# ML estimates for possibly hypothetical materials (not simulated directly)

crystal; symmetry; case; method; remark; result
YGa2 on AlGaN2(000-1); -; -; ML-DFT-r2SCAN; -; γ_int 1.06 J m⁻²
junction between PbHf0.5Ge0.5O3 and BaHf0.5Sn0.5O3, strained to BaSn0.5Ti0.5O3 (001); -; -; an ML model of a dielectric-dependent hybrid with spin–orbit coupling; this method failed a lab check; valence band offset of the first layer with respect to the second layer 1.15 eV
hexagonal Rb4Ni4Pd7PtO24; No. 189; -; ML-DFT-r2SCAN; -; rigidity modulus 28.5 GPa
monoclinic Bi2MnGe2O8; No. 12; -; ML-r²SCAN+U; without LO-TO splitting; ω_max(Γ) 758 cm^-1
monoclinic Se11H10Br2O; No. 9; -; ML-r²SCAN+rVV10; -; conduction-band effective mass 1.87 m_0
RbCl (100) grown on SrHCl (001); -; -; ML-r²SCAN+rVV10 with HSE06 band edges; -; valence band offset of the film with respect to the substrate -1.05 eV
Fm-3m Cs2TeBr6(100) on P63/m LaBr3(10-11); -; -; ML-r²SCAN+rVV10 with HSE06 band edges; -; valence band offset of the film with respect to the substrate 1.29 eV
rhombohedral Bi2Te2Se; No. 166; hydrogen in an interstitial position; ML-DD-RSH-CAM; further charges may be stable; (+1/0) thermodynamic transition level above the valence band edge 0.62 eV
cubic Zr3InN; No. 227; -; ML-DFT-r2SCAN; -; bare plasma frequency ωpl 2.34 eV
monoclinic BaScNb2N5; No. 4; -; ML-DFT-r2SCAN; -; estimated energy band gap 1.86 eV
Ir3Cd/a-HfSiO4 interface; -; -; ML-DFT-r2SCAN; "a learned potential made the glass; this method failed a lab check"; metal gate effective work function 4.39 eV
tetragonal Si2Sr2SnTe; No. 122; temperature: 300; ML-r²SCAN+rVV10; -; mean κ_lat at 300 K with no phonon–isotope scattering (r2SCAN phonon BTE) 1.30 W m⁻¹ K⁻¹
a-Si21.8Na15.5B4.6O58.2; -; -; ML-r²SCAN+rVV10; a learned potential made the glass; Young's modulus E 45.9 GPa
Cu (111) bonded to scheelite-type PbWO4 (101); -; -; ML-r²SCAN+rVV10 with HSE06 band edges; -; n-SBH 1.96 eV
cubic PbGe3P4; No. 221; germanium vacancy migration, ion charge: 2, path: the easiest; ML-r²SCAN+rVV10 on a learned potential's paths; -; diffusion energy barrier 1.06 eV
(100)-oriented cubic CaMgTe2 surface; No. 227; -; ML-DFT-r2SCAN; -; ionisation energy 5.08 eV
In12H12Br2CdN2O2; P-1; In vacancy; ML-DFT-HSE06; further charges may be stable; (+1/0) thermodynamic transition level above the valence band edge 0.78 eV
triclinic RbLuZnTe3; No. 1; -; ML-DFT-r2SCAN; -; mean κ_lat at 300 K with no phonon–isotope scattering (r2SCAN phonon BTE) 0.84 W m⁻¹ K⁻¹
single-layer WS2 covered by a-Y0.5Zr0.5O1.5N0.17; -; -; ML-r²SCAN with hybrid band edges; "a learned potential made the glass; this method failed a lab check"; conduction band offset (insulator relative to the semiconductor) 2.49 eV
amorphous O44H40Hf11N5 at 2.795 g/cm³; -; -; ML-r²SCAN+rVV10; a learned potential made the glass; Young's modulus E 227 GPa
Sm2O2Te (103) grown on NaYS2 (10-14), lattice match 2; -; -; ML-r²SCAN+rVV10 with HSE06 band edges; 4f levels left out; valence band offset of the film with respect to the substrate 1.44 eV
stack of two SnSb2Te4 monolayers; -; -; ML-r²SCAN+rVV10; this method failed a lab check; interlayer separation energy 0.326 J m⁻²
(001)-oriented tetragonal CrIr3 surface; No. 139; -; ML-DFT-r2SCAN; -; vacuum work function 4.77 eV
monoclinic MnVO6; No. 11; -; ML-DFT-r2SCAN; -; orientation-averaged linear expansion coefficient α(300 K) 21.5 10⁻⁶/K
junction between NaSbO3 and KTa0.25Sb0.75O3, strained to CaZr0.75Ti0.25O3 (001); -; -; an ML model of a dielectric-dependent hybrid with spin–orbit coupling; this method failed a lab check; valence band offset of the first layer with respect to the second layer -0.18 eV
Au4SiSe4; I-42m; -; ML-DD-r²SCANH with spin-orbit coupling; -; estimated energy band gap 1.59 eV
orthorhombic Mg5Ga4SnO13; No. 36; -; ML-DFT-HSE06; -; estimated energy band gap 4.32 eV
tetragonal Sr2Ti2Bi2OF2; No. 139; neutral fluorine monovacancy, F-rich limit; ML-DFT-r2SCAN; -; E_f 6.35 eV
junction between SrSn0.5Ti0.5O3 and AgTaO3, strained to K0.5Ag0.5TaO3 (001); -; -; an ML model of a dielectric-dependent hybrid with spin–orbit coupling; this method failed a lab check; valence band offset of the first layer with respect to the second layer -0.86 eV
amorphous Ge17In3Se80; -; -; ML-r²SCAN+rVV10; a learned potential made the glass; formation energy per atom -0.10 eV per atom
(010)-oriented orthorhombic Cs2MnSe2 surface; No. 72; -; ML-DFT-r2SCAN; -; γ_surf 0.14 J m⁻²
rhombohedral Mg6Ta6Al4B16O3; No. 160; -; ML-DFT-PBEsol; -; formation energy from the elements -0.89 eV per atom